Values estimated by a neural network for known or invented materials:

With ML-DFT-r2SCAN, we obtain for trigonal NaRb2Y(PO4)2 in P-3m1 a static dielectric constant κ of 8.8.
Calculations on orthorhombic Na2S·5H2O in Cmcm with ML-r2SCAN and r2SCAN+rVV10 yield a static dielectric constant κ of 5.81.
Calculations on tetragonal MgCa4S5 (magnesium calcium sulfide) in I-4m2 with ML-r2SCAN and r2SCAN+rVV10 yield a static dielectric constant κ of 10.5.
With ML-r2SCAN and r2SCAN+rVV10, we obtain for orthorhombic Sn2P2Se6 in Pnnm a static dielectric constant κ of 35.2.
With ML-DFT-r2SCAN, we obtain for orthorhombic CsErMgTe3 (cesium erbium magnesium telluride) in Cmcm a static dielectric constant κ of 11.0.
With ML-DFT-r2SCAN, we obtain for rhombohedral CuPbF6 (copper lead fluoride) in R-3 a static dielectric constant κ of 7.4.
With ML-r2SCAN and r2SCAN+rVV10, we obtain for monoclinic Zn3Te5PdO20 in C2/m a static dielectric constant κ of 11.8.
Calculations on triclinic Rb3LiP2O7 in P-1 with ML-DFT-r2SCAN yield a static dielectric constant κ of 6.38.
With ML-DFT-r2SCAN, we obtain for tetragonal NbO(PO4) a static dielectric constant κ of 11.4.
With ML-DFT-r2SCAN, we obtain for NaTbSbO4 in Pnma a static dielectric constant κ of 12.6.
With ML-r2SCAN+U and HSE06, we obtain for triclinic TlAlSi3O8 in P-1 a static dielectric constant κ of 8.5.
With ML-r2SCAN+D4, we obtain for monoclinic Ta2O3(SO3)2 in C2/m a static dielectric constant κ of 17.4.
Calculations on orthorhombic InGa14B2As15N2 in Cmc2_1 with ML-DFT-r2SCAN yield a static dielectric constant κ of 14.2.
Calculations on rhombohedral TlBiS2 (thallium bismuth sulfide) in R-3m with ML-r2SCAN and r2SCAN+rVV10 yield a static dielectric constant κ of 92.
Calculations on monoclinic Pb5Si3Ti2O15 in Cm with ML-DFT-r2SCAN yield a static dielectric constant κ of 42.0.
Calculations on monoclinic AlH23Pb7S8Br24 in Cm with ML-HSEsol yield a static dielectric constant κ of 14.1.
Calculations on CH8AsN3O4 in P21/c with ML-DFT-r2SCAN yield a static dielectric constant κ of 4.70.
Calculations on monoclinic K3TeOF9 in P2_1/c with ML-DFT-r2SCAN yield a static dielectric constant κ of 5.40.
Calculations on orthorhombic SrGaAlTe4 (strontium gallium aluminum telluride) in I222 with ML-r2SCAN and r2SCAN+rVV10 yield a static dielectric constant κ of 12.1.
Calculations on monoclinic NaInW2O8 (sodium indium tungsten oxide) in P2/c with ML-DFT-r2SCAN yield a static dielectric constant κ of 12.4.
With ML-r2SCAN, with HSE06's ε∞, we obtain for monoclinic K3Lu3Ti4V2O18 in P2 a static dielectric constant κ of 29.9.
With ML-r2SCAN and r2SCAN+rVV10, we obtain for tetragonal Cs2PdI2Br4 in I4/mmm a static dielectric constant κ of 20.2.
With ML-r2SCAN and HSE06, we obtain for cubic TbTaO4 (terbium tantalum oxide) in P-43n a static dielectric constant κ of 19.5.
With ML-r2SCAN and r2SCAN+rVV10, we obtain for rhombohedral Ca4HgSe5 (calcium mercury selenide) in R3m a static dielectric constant κ of 8.5.